Estimates for ideal, clean interfaces

| formula | theory | remark | work of separation [J/m^2] |
|---|---|---|---|
| Fm-3m Ag (100)/Fdd2 Y3Ge5 (011) | ML-predicted r2SCAN+rVV10 | - | 1.73 |
| HfO2 (001) (tetragonal zirconia type)–Al3Sc (111) interface | ML-predicted r2SCAN+rVV10 | this method failed a lab check: a work of adhesion's change between two substrates | 1.27 |
| Pmc21 AlGaN2 (100) [wurtzite (11-20)]/Pnma Ca2GeO4 (010) | ML-predicted r2SCAN+rVV10 | - | 1.65 |
| P63/mmc BaAgSb(10-10) on Fm-3m Li2Se(110) | ML-predicted r2SCAN+rVV10 | - | 0.44 |
| Fm-3m Pt (110)/R-3 CaSnO3 (10-14) | ML-predicted r2SCAN+rVV10 | this method failed a lab check: work of separation | 1.81 |
| I-42d CaGeN2 (110)/P63mc MgTe (10-10) | ML-predicted r2SCAN+rVV10 | - | 0.68 |
| R-3m RbTmO2 (10-14)/R-3m RbSmSe2 (10-14) | ML-predicted r2SCAN+rVV10 | - | 0.66 |
| Pmmn RuB2 (110)/Pm-3m ErMg (100) | ML-predicted r2SCAN+rVV10 | - | 3.6 |
| Sr(111) on TiSi2(010) (C54 structure) | ML-predicted r2SCAN+rVV10 | this method has passed no lab check, and failed one on pairs that react | 1.84 |
| Nb-terminated aluminium diboride-type NbB2 (0001)–Pb (001) interface | ML-predicted r2SCAN+rVV10 | this method has passed no lab check, and failed one on pairs that react | 2.63 |
| I41/amd Sn (101)/C2/m SrBi2O4 (100) | ML-predicted r2SCAN+rVV10 | this method failed a lab check: work of separation | 0.37 |
| P6/mmm TaB2 (10-12)/Immm V3B4 (001) | ML-predicted r2SCAN+rVV10 | - | 5.79 |
| I4/mmm NbGa3 (101)/Cmcm ZrSi2 (001) | ML-predicted r2SCAN+rVV10 | - | 2.92 |
| P-3m1 Ta2C(01-11) on P4/nmm InBi(001) | ML-predicted r2SCAN+rVV10 | - | 1.7 |
| Pm-3m VIr3 (110)/Cmc21 SrBi2Ta2O9 (100) | ML-predicted r2SCAN+rVV10 | this method failed a lab check: work of separation | 2.74 |
| R-3m Bi2Se3 (0001)/P63/mmc Li3P (0001) | ML-predicted r2SCAN+rVV10 | - | 0.44 |
| P4/mmm CuAu (101)/Fm-3m YSe (100) | ML-predicted r2SCAN+rVV10 | - | 1.85 |
| P63/mmc Lu (0001)/Pm-3m NdB6 (111) | ML-predicted r2SCAN+rVV10 | - | 2.86 |
| Pnma Ni3B (001)/Fm-3m Rh (111) | ML-predicted r2SCAN+rVV10 | - | 5.12 |
| R-3m Ti8C5 (01-12)/Fd-3m Fe3O4 (100) | ML-predicted r2SCAN+rVV10 | - | 4.71 |
| P-3m1 SrMg2As2 (10-11)/Fm-3m PbS (100) | ML-predicted r2SCAN+rVV10 | - | 0.89 |
| C2/c Cu6Sn5 (001)/Fm-3m Ca (110) | ML-predicted r2SCAN+rVV10 | - | 2.05 |
| Pm-3m FeNi3 (111)/Cmc21 Si2N2O (100) | ML-predicted r2SCAN+rVV10 | this method failed a lab check: work of separation | 2.27 |
| P-6m2 TaN (10-10)/I4/mmm SnF4 (001) | ML-predicted r2SCAN+rVV10 | this method failed a lab check: work of separation | 0.52 |
| Fm-3m Cu (100)/P4/mbm YB4 (001) | ML-predicted r2SCAN+rVV10 | - | 3.12 |
| P63/mmc Nb2AlC (10-10)/Fm-3m Al (100) | ML-predicted r2SCAN+rVV10 | - | 2.36 |
| P21/c As2S3(010) on P4/nmm NdOCl(001) | ML-predicted r2SCAN+rVV10 | - | 0.24 |
| F-43m AlAs (110)/Fm-3m Rb2SnCl6 (110) | ML-predicted r2SCAN+rVV10 | - | 0.32 |
| P4/nmm Ta2Se(001) on Fm-3m Pt(111) | ML-predicted r2SCAN+rVV10 | - | 1.51 |
| Fm-3m YH2 (111)/Pm-3n W (111) | ML-predicted r2SCAN+rVV10 | - | 3.15 |
| Fm-3m LaTe (100)/Fm-3m BaF2 (110) | ML-predicted r2SCAN+rVV10 | this method failed a lab check: work of separation | 0.57 |
| I4/mmm Mn2Au (110)/P4mm BaTiO3 (210) | ML-predicted r2SCAN+rVV10 | this method failed a lab check: work of separation | 1.49 |